These calculated values have been blurred a little, so none is exact

Calculations on interstitial Ni beside Sb on the Si site in diamond cubic Si [Fd-3m] with approximate HSE06 yield a binding energy (positive if they attract) (Fermi level at mid-gap) of 0.33 eV.

With approximate HSE06, we obtain for La at a site normally held by Zr next to F at a site normally held by O in baddeleyite (ZrO2) a binding energy of the complex formed via F_O(+1) + La_Zr(0) → F_O–La_Zr(+1) of 0.51 eV.

Calculations on Mg on Al's site next to a vacancy of Al in α-Al2O3 with approximate HSE06 (remark: Mg_Al–v_Al(0) can rearrange into a lower defect; Mg_Al–v_Al can rearrange into a lower defect; v_Al can rearrange into a lower defect) yield a charge-neutral pair binding energy of 0.78 eV.

With approximate HSE06, we obtain for a complex of substitutional arsenic on the silicon sublattice and phosphorus on the silicon site in zinc-blende SiGe [F-43m] (an ordered alloy) (remark: As_Si–P_Si(+1) can rearrange into a lower defect; As_Si–P_Si can rearrange into a lower defect; P_Si(+1) can rearrange into a lower defect) a binding energy associated with As_Si(+1) + P_Si(+1) + e⁻ → As_Si–P_Si(+1) of -0.18 eV.

Calculations on the C_B-Si_B pair in cubic BN with approximate HSE06 yield a neutral binding energy of 2.7 eV.

With approximate HSE06, we obtain for a vacant In site beside Ga at an In site in bixbyite In2O3 [Ia-3] (remark: Ga_In–v_In(+2) can rearrange into a lower defect; the host may rearrange around Ga_In–v_In(+2); v_In(+2) can rearrange into a lower defect; the host may rearrange around v_In(+2)) an energy lowering upon pairing, Ga_In(0) + v_In(+2) → Ga_In–v_In(+2) of 0.64 eV.

With approximate HSE06, we obtain for a nearest-neighbor pair of a vacant molybdenum site and substitutional carbon on the sulfur sublattice in 2H-MoS2 [P63/mmc] (remark: C_S–v_Mo can rearrange into a lower defect) a binding energy for C_S(0) + v_Mo(-1) → C_S–v_Mo(-1) of 1.83 eV.

Calculations on the Hf vacancy as a nearest neighbour of the H interstitial in HfZrO4 [Pc] (an ordered alloy) with approximate HSE06 (remark: the host may rearrange around v_Hf–H_i(0); v_Hf(0) can rearrange into a lower defect; the host may rearrange around v_Hf(0); v_Hf can rearrange into a lower defect) yield a neutral complex dissociation energy of 4.89 eV.

With approximate HSE06, we obtain for C on N's site next to a vacancy of N in hexagonal GaN a binding energy, neutral complex from neutral partners of 2.95 eV.

With approximate HSE06, we obtain for a complex of a Lu atom occupying a Hf site and a F atom at an interstitial site in monoclinic HfO2 [P21/c] (remark: Lu_Hf–F_i can rearrange into a lower defect; F_i can rearrange into a lower defect) a complex binding energy for total charge -2 of 0.42 eV.

Calculations on a complex of the Si-on-Al substitution and a single Zn atom replacing Al at nearest-neighbour separation in wurtzite AlN with approximate HSE06 yield a pair binding energy (Si_Al(+1) + Zn_Al(0) → Si_Al–Zn_Al(+1)) of -0.02 eV.

With approximate HSE06, we obtain for a complex of Al substituting for Ti and the O vacancy in antiferrodistortive SrTiO3 (remark: sensitive to the host's soft mode; the perfect host can distort, which the reference lacks) a binding energy (positive if they attract) (between neutral defects) of 3.19 eV.

Calculations on N on O's site next to Si on Ga's site in InGaZnO4 [P2/m] (an ordered alloy) with approximate HSE06 yield a complex binding energy, N_O(+1) + Si_Ga(+1) → N_O–Si_Ga(+2) of 0.44 eV.

With approximate HSE06, we obtain for the Al_Si-F_O pair in zircon-type HfSiO4 a binding energy when E_F lies at the valence band's top of 0.64 eV.

With approximate HSE06, we obtain for a complex of O replacing a C atom and a P_Si substitution in 3C-SiC a binding energy (positive if they attract) (O_C(0) + P_Si(+1) → O_C–P_Si(+1)) of 1.04 eV.

With approximate HSE06, we obtain for Cu on the Ga sublattice next to an interstitial H atom in zinc-blende GaAs a binding energy at E_F = the conduction band's bottom of 0.8 eV.